Machine-learning estimates, not calculations

F-43m LiZnP(110) on Fm-3m Li2Te(111); surrogate r²SCAN+rVV10; work of separation per unit area 0.57 J m-2
ZrPtGe(100) grown on Cu₂HgSiS₄(010); surrogate r²SCAN+rVV10 (remark: this method failed a lab check: work of separation); work of separation per unit area 2.31 J m-2
I4/mmm Gd2BiO2(001) on F-43m AlSb(100); surrogate r²SCAN+rVV10 (remark: this method failed a lab check: work of separation); work of separation per unit area 2.12 J m-2
Pd(001) on B-ended AlB2(0001) (aluminium diboride structure); surrogate r²SCAN+rVV10 (remark: this method has passed no lab check, and failed one on pairs that react); interface separation energy 3.69 J m-2
Fm-3m LaS(100) on I-4 ZnIn2Se4(001); surrogate r²SCAN+rVV10 (remark: this method failed a lab check: work of separation); work of separation per unit area 1.69 J m-2
ScGe(001) grown on CuInS₂(101); surrogate r²SCAN+rVV10 (remark: this method failed a lab check: work of separation); work of separation per unit area 1.46 J m-2
Fm-3m Rh(111) on R-3 MgPdF6(01-12); surrogate r²SCAN+rVV10 (remark: this method failed a lab check: work of separation); work of separation per unit area 2.23 J m-2
I4/mmm ZrH2(101) on P63/mcm Nb5N6(0001); surrogate r²SCAN+rVV10; work of separation per unit area 1.68 J m-2